Surrogate-model predictions

Formula; System; Functional; Defect-pair binding energy for v_Hf(-2) + O_i(0) → v_Hf–O_i(-2) [eV]
monoclinic HfO2; nearest-neighbour pair of a vacancy left by a missing Hf atom and an interstitial O atom; ML-predicted HSE06; 2.07